Estimates for ideal, clean interfaces

1. cubic ZnGa2O4(110)/rhombohedral Ba3Nb2O8(01-12): ML-estimated r²SCAN+rVV10 work of separation 1.47 J/m²
2. Im-3m V(100) on Cmce Ga(100): ML-estimated r²SCAN+rVV10 work of separation 3.73 J/m²
3. Fd-3m HfW2(100) on Pnma Cs2S(100): ML-estimated r²SCAN+rVV10 (remark: this method failed a lab check: work of separation) work of separation 1.14 J/m²
4. trigonal SrSb2O6(10-12)/tetragonal Cu2HgGeS4(001): ML-estimated r²SCAN+rVV10 work of separation 0.82 J/m²
5. orthorhombic Ca3SiO(100)/tetragonal Si3Ge(112) [diamond structure (110)]: ML-estimated r²SCAN+rVV10 work of separation 1.76 J/m²
6. AgMg(110) bonded to KBr(001): ML-estimated r²SCAN+rVV10 (remark: this method failed a lab check: a work of adhesion's change between two substrates) work of separation 0.35 J/m²
7. tetragonal PdHg(101)/trigonal Ni2In3(01-11): ML-estimated r²SCAN+rVV10 work of separation 1.9 J/m²
8. R3m BaTiO3(11-20) on I-42d ZnSnP2(110): ML-estimated r²SCAN+rVV10 work of separation 1.16 J/m²
9. cubic YSb(100)/C15 YRh2(110): ML-estimated r²SCAN+rVV10 work of separation 2.33 J/m²
10. trigonal TiTe2(0001)/cubic PtAl(111): ML-estimated r²SCAN+rVV10 work of separation 1.1 J/m²
11. D0a TaNi3(010)/tetragonal NbAs(001): ML-estimated r²SCAN+rVV10 work of separation 4.75 J/m²
12. cubic KMgF3(100)/orthorhombic Bi2SiO5(100): ML-estimated r²SCAN+rVV10 work of separation 1.04 J/m²
13. cubic ScPt(110)/orthorhombic CsPbBr3(010): ML-estimated r²SCAN+rVV10 (remark: this method failed a lab check: work of separation) work of separation 1.09 J/m²
14. D03 Fe3Al(100)/cubic InP(100): ML-estimated r²SCAN+rVV10 (remark: this method failed a lab check: work of separation) work of separation 3.07 J/m²
15. orthorhombic Y4C5(100)/hexagonal ZnS(10-10): ML-estimated r²SCAN+rVV10 (remark: this method failed a lab check: work of separation) work of separation 1.82 J/m²
16. P63/mmc Mg(10-11) on P63/mmc MoTe2(0001): ML-estimated r²SCAN+rVV10 (remark: this method failed a lab check: work of separation) work of separation 0.55 J/m²
17. fcc Pt(100)/cubic YZn(110): ML-estimated r²SCAN+rVV10 work of separation 4.88 J/m²
18. fcc Ag(100)/trigonal CaZn2As2(10-11): ML-estimated r²SCAN+rVV10 (remark: this method failed a lab check: work of separation) work of separation 1.02 J/m²
19. trigonal Si3N4(10-10)/rhombohedral LaAlO3(01-12): ML-estimated r²SCAN+rVV10 work of separation 2.87 J/m²
20. P42/nmc HfO2(001) on R-3m MgCN2(01-12): ML-estimated r²SCAN+rVV10 work of separation 0.91 J/m²
21. cubic ZrRh3(100)/cubic InAs(100): ML-estimated r²SCAN+rVV10 (remark: this method failed a lab check: work of separation) work of separation 3.42 J/m²
22. body-centered tetragonal In(001)/orthorhombic TiSi(001): ML-estimated r²SCAN+rVV10 work of separation 1.71 J/m²
23. hexagonal TaSi2(10-10)/cubic LaMg(110): ML-estimated r²SCAN+rVV10 work of separation 2.95 J/m²
24. fcc Rh(111)/hexagonal WC(10-11): ML-estimated r²SCAN+rVV10 work of separation 5.06 J/m²
25. tetragonal BaTiO3(100)/emplectite BiCuS2(001): ML-estimated r²SCAN+rVV10 work of separation 0.63 J/m²
26. I41md NbP(001) on Pm-3m PdCu3(100): ML-estimated r²SCAN+rVV10 work of separation 3.97 J/m²
27. cubic ZrMo2(100)/monoclinic BiO2(100): ML-estimated r²SCAN+rVV10 (remark: this method failed a lab check: work of separation) work of separation 7.7 J/m²
28. monoclinic Lu2WO6(001)/wolframite InNbO4(010): ML-estimated r²SCAN+rVV10 work of separation 1.8 J/m²
29. trigonal Ta2C(01-11)/cubic CdS(100): ML-estimated r²SCAN+rVV10 (remark: this method failed a lab check: work of separation) work of separation 2.41 J/m²
30. C2/m Pt3Si(110) on P4/mcc NbTe4(100): ML-estimated r²SCAN+rVV10 work of separation 1.35 J/m²
31. cubic Co2MnSi(111)/orthorhombic Ag3PSe4(010): ML-estimated r²SCAN+rVV10 (remark: this method failed a lab check: work of separation) work of separation 2.19 J/m²
32. cubic CoGa(110)/cubic SnTe(110): ML-estimated r²SCAN+rVV10 (remark: this method failed a lab check: work of separation) work of separation 0.99 J/m²